# Approximate values from a learned model for real and hypothetical materials (not simulated directly)

[ML-HSE06] V2Ga6Ir4Se9 (C2/c): hole density-of-states effective mass = 1.62 mₑ